Estimated by a model fitted to DFT

The Mg_Si-Zr_Si pair in β-Si3N4 was studied in ML-predicted HSE06, where its binding energy for Mg_Si(0) + Zr_Si(0) + h⁺ → Mg_Si–Zr_Si(+1) equals 0.71 eV.
Within surrogate HSE06, strontium on the magnesium site paired with titanium on the magnesium site in rock-salt MgO is found to have a stabilization energy of the pair in Sr_Mg(0) + Ti_Mg(+1) → Sr_Mg–Ti_Mg(+1) of 0.08 eV.
N on O's site next to interstitial H in cassiterite (SnO2) was studied in surrogate HSE06, where its fixed-charge binding energy (q = +6) equals -1.22 eV.
Within ML-estimated HSE06, the first-neighbour pair formed by Ga on the Hf sublattice and Ca occupying one Zr site in Hf0.5Zr0.5O2 in hafnia's polar orthorhombic form, with Hf and Zr in alternate (001) planes is found to have a binding energy (positive if they attract) (Ca_Zr(0) + Ga_Hf(0) → Ca_Zr–Ga_Hf(0)) of 0.98 eV.
A complex of F occupying one O site and the Li_i defect at nearest-neighbour separation in α-quartz SiO2 [P3221] was studied in ML-estimated HSE06, where its binding energy, neutral complex from neutral partners equals 4.28 eV.
Within ML-predicted HSE06, a nearest-neighbor pair of Ba substituting for Si and Ag substituting for Zr in zircon, ZrSiO4 is found to have a binding energy of the +1 complex of 1.97 eV.
Within ML-predicted HSE06, Mo on the Ga site paired with Si on the Ga site in β-Ga2O3 is found to have a binding energy (positive if they attract) (Fermi level at the conduction band's bottom) of 0 eV.
The Be_Hf-O_i complex in monoclinic HfO2 was studied in ML-predicted HSE06, where its binding energy of the complex formed via Be_Hf(-1) + O_i(0) → Be_Hf–O_i(-1) equals 1.49 eV.
Chlorine at an interstitial site neighboring vanadium at an interstitial site in cubic diamond (C) was studied in ML-HSE06 hybrid DFT, where its binding energy (positive if they attract) (Cl_i(+1) + vanadium_i(+1) → Cl_i–vanadium_i(+2)) equals 1.21 eV.
The C_Ca-Ca_F complex in fluorite CaF2 was studied in estimated HSE06, where its reaction energy gain for C_Ca(-1) + Ca_F(-1) → C_Ca–Ca_F(-2) equals 4.78 eV.
N on O's site next to interstitial Cu in theta-Al2O3 was studied in surrogate HSE06, where its neutral-state association energy equals 4.87 eV.
A complex of an extra Ga atom between lattice sites and the Zn_Ga substitutional defect at nearest-neighbour separation in zinc-blende GaAs was studied in surrogate HSE06, where its binding energy (Fermi level at mid-gap) equals 0.93 eV.
Within surrogate HSE06, the F_P-P_In pair in zinc-blende InP [F-43m] is found to have a stabilization energy of the pair in F_P(+1) + P_In(+1) → F_P–P_In(+2) of 1.7 eV.
Within estimated HSE06, a B atom occupying an In site next to a Ga_i interstitial in CuAu-I ordered InGaAs2 (an ordered alloy) is found to have a binding energy (positive if they attract) (B_In(0) + Ga_i(+1) → B_In–Ga_i(+1)) of 1.01 eV.
As on Si's site next to interstitial Ni in zinc-blende SiGe (an ordered alloy) was studied in ML-predicted HSE06, where its Fermi-level-dependent binding energy at the conduction band's bottom equals 0.08 eV.
A nearest-neighbor pair of a La_Ga substitution and germanium at a gallium site in wurtzite GaN [P63mc] was studied in surrogate HSE06, where its binding energy with the Fermi level at the conduction band's bottom equals 0.11 eV.